Compound & Functional & Remark & Formation energy [eV/atom] \\
\hline
amorphous Si55As13Te32 & ML-r²SCAN+rVV10 & a learned potential made the glass & 0.09 \\